Surrogate-model predictions

{"compound": "MoP(0001) [P6̄m2] grown on Hf(0001) [P6₃/mmc]", "method": "ML-estimated r2SCAN+rVV10", "W_sep [J/m2]": 5.74}
{"compound": "Nb₅Si₃(101) [I4/mcm] grown on Mo₅Ge₃(101) [I4/mcm]", "method": "ML-estimated r2SCAN+rVV10", "W_sep [J/m2]": 5.05}
{"compound": "La(111) on B-ended MgB2(0001) (aluminium diboride structure)", "method": "ML-estimated r2SCAN+rVV10", "remark": "this method has passed no lab check, and failed one on pairs that react", "W_sep [J/m2]": 4.39}
{"compound": "MoO₂(101̄) [P2₁/c] grown on CoSi₂(111) [Fm3̄m]", "method": "ML-estimated r2SCAN+rVV10", "W_sep [J/m2]": 1.71}
{"compound": "NiMnSb(100) [F4̄3m] grown on NbO(100) [Pm3̄m]", "method": "ML-estimated r2SCAN+rVV10", "W_sep [J/m2]": 4.01}
{"compound": "P4/mmm SrNb4O6(001) on I4/mcm W2B(211)", "method": "ML-estimated r2SCAN+rVV10", "W_sep [J/m2]": 1.84}
{"compound": "PtSn₂(111) [Fm3̄m] grown on Tc(0001) [P6₃/mmc]", "method": "ML-estimated r2SCAN+rVV10", "W_sep [J/m2]": 2.76}
{"compound": "Cmcm CrB(010) on Fm-3m SrF2(111)", "method": "ML-estimated r2SCAN+rVV10", "remark": "this method failed a lab check: work of separation", "W_sep [J/m2]": 0.71}